Rough figures, taken from calculations and perturbed at random

According to approximate HSE06, Sn on Hf's site next to Zr on Hf's site in monoclinic HfO2 has a 0/-2 thermodynamic level (from VBM) of 4.17 eV.
According to approximate HSE06, the first-neighbour pair formed by Si substituting for C and the C monovacancy in 4H-SiC (remark: Si_C–v_C can rearrange into a lower defect) has a ε(0/-1) − E_V of 2.81 eV.
At the approximate HSE06 level, Hf substituting for Al as a nearest neighbour of the Cl_O substitutional defect in alpha-Al2O3 (remark: the host may rearrange around Cl_O–Hf_Al(-2); the host may rearrange around Cl_O–Hf_Al(-3); some electrons of Cl_O–Hf_Al(-3) may be the host's own; a lower state of Cl_O–Hf_Al(-3) may be missing) shows a -2/-3 level, VBM-referenced of 8.09 eV.
At the approximate HSE06 level, a nearest-neighbor pair of an Y_Al substitution and a Li atom occupying an Al site in wurtzite AlN (remark: the host may rearrange around Li_Al–Y_Al(+1)) shows a +1/-1 thermodynamic level (from VBM) of 1.21 eV.